Calculated results with some random noise added

Crystal & System & Functional & Result \\
\hline
GaN & Ca_{Ga}–Mn_{Ga} & approximate HSE & (0/−1) charge transition level below the CBM 1.59 eV \\
rhombohedral perovskite AlLaO₃ & Mg_{Al}–Hᵢ & approximate HSE & (+1/0) charge transition level below the CBM 5.04 eV \\
sapphire (Al₂O₃) & Mg_{Al}–N_{O} & approximate HSE & (0/−1) charge transition level below the CBM 5.84 eV \\